Machine-learning estimates for real and hypothetical materials

At the ML-DFT-r2SCAN level, MgNiHg4 (Cmmm, #65) shows a cohesion energy of 1.67 eV per atom.
At the ML-DFT-r2SCAN level, TiTaPb2 (Fm-3m) shows a ν of 0.352.
According to ML-DFT-r2SCAN, Mg3Ti2Al18 (Fd-3m) has a stiffness coefficient c12 of 54 GPa.
According to ML-r²SCAN+rVV10, P63/mmc MnSb(10-11) on P-3m1 Nd2O2Se(0001) has a smallest cross-interface atomic separation of 1.94 Å.
At the ML-DFT-r2SCAN level, YSbPPt (P-6m2, #187) shows a crystallographic density Dx of 8.29 g/cm³.
According to ML-DFT-r2SCAN, Ag3Zn4 (Immm) has a Young's modulus (Y) of 73 GPa.
According to ML-DFT-r2SCAN, Li4AlSbO6 (C2, #5) has a DOS effective mass md* of the conduction band of 0.57 m_e.
According to ML-DFT-r2SCAN, Y3Sb5O12 (I-43m) (at 300 K) has a CV of 2.16 MJ/(m³ K).
According to ML-DFT-r2SCAN, ZnIr4 (R-3m, #166) has a cohesive energy Ec including the spin-orbit interaction of 5.47 eV per atom.
At the ML-r²SCAN with HSE06's shift level, melt-quenched amorphous B2O3/Al2O3-doped GeO2 (10.7 mol% B2O3 and 8.3 mol% Al2O3) (remark: a learned potential made the glass; this method failed a lab check) shows a n at 633 nm of 1.611.
According to ML-DFT-r2SCAN, Y3Ir4Ge2 (C2/m) has a minimum Drude plasma frequency over polarization directions of 2.14 eV.
At the ML-DFT-r2SCAN level, TiIn6BC8 (P1, #1) shows a cell volume per atom of 15.2 Å³ per atom.
At the ML-DFT-r2SCAN level, BaNi2Au3 (P6/mmm, #191) shows an interband ε2 at 0.75 eV of 38.3.
According to ML-DFT-r2SCAN, MgZn3 (P6_3/mmc, #194) has a maximum plasma energy ħω_p of 7.91 eV.
At the ML-DFT-r2SCAN level, Co2AlSb (I4/mmm, #139) shows an optical reflectivity R at 633 nm of 49.5 %.
According to ML-r²SCAN+U+rVV10, CsVF3 (P6_3mc, #186) has a m* of holes parallel to the (001) plane of 48 m_e.